Machine-learned estimates follow: all values approximate what the named method would give, and none is a calculation or measurement. Some random noise has been added.

In the case of diamond with the S_i defect sitting right next to the vanadium-on-C substitution, the binding energy (separated minus paired, all defects neutral) from surrogate HSE06 is 7.95 eV.
For Cr(110)/SiO2(101) (α-cristobalite structure) with F at 10.6 atoms per nm² between film and substrate (remark: this method failed a lab check: a work of adhesion's change between two substrates), surrogate r2SCAN+rVV10 gives the impurity-modified work of separation as 0.3 J/m2.
This section concerns the CuAu(101)/monoclinic tungsten trioxide-type WO3(001) interface after the addition of N at an areal density of 11.1 nm^-2 (remark: this method failed a lab check: a work of adhesion's change between two substrates), whose film-substrate work of separation (including relaxation, with the impurity remaining on the surface where it is more stable) in surrogate r2SCAN+rVV10 is about 0.4 J/m².
For interstitial N bound to a cluster of four Bi substituted next to a vacancy in germanium (remark: all defects neutral), the interstitial trapping energy expected from surrogate HSE06 is 1.1 eV.
If you need the bulk-to-interface transfer energy (dopant energy at the best interface site minus that in the semiconductor) for an interface between Sc5Si3 and Ge(001) containing one Bi atom in place of a host Ge atom (remark: an idealized interface), surrogate r2SCAN gives -1.99 eV.
